C at an interstitial site in Li11AgF12 in Pmmm, No. 47 (Δμ at the growth limit of lowest defect ΔHf) was studied in ML-r2SCAN with HSE06 band edges (remark: further charges may be stable), where its defect formation energy ΔHD,q (q = +2, EF = EV) equals 2.66 eV. Si-site Zn in Ba3CaSi2 in Ibam, No. 72 (Δμ at the growth limit of lowest defect ΔHf) was studied in ML-r2SCAN with HSE06 band edges (remark: further charges may be stable), where its defect formation energy ΔHD,q (q = +2, EF = EV) equals 0.69 eV.